Predictions of a model fitted to DFT (not simulated directly).

With ML-r²SCAN+rVV10, we obtain for amorphous P–N–H (48 at.% P, 22 at.% N and 30 at.% H, mass density 2.230 g cm⁻³) (remark: a learned potential made the glass) an elastic modulus (E) of 83 GPa. Calculations on amorphous lanthanum silicon tungsten oxide (Si/(La+Si+W) = 0.27, W/(La+Si+W) = 0.16) with ML-r²SCAN+rVV10 (remark: a learned potential made the glass) yield an elastic modulus (E) of 69 GPa. With ML-r²SCAN+rVV10, we obtain for amorphous Ge12Sb12Te76 (remark: a learned potential made the glass) an elastic modulus (E) of 20.4 GPa. With ML-r²SCAN, we obtain for amorphous Mo–Au–Sn (62 at.% Mo, 20 at.% Au and 18 at.% Sn) (remark: a learned potential made the glass; the modulus is about 15% above a fully relaxed glass's) an elastic modulus (E) of 113 GPa.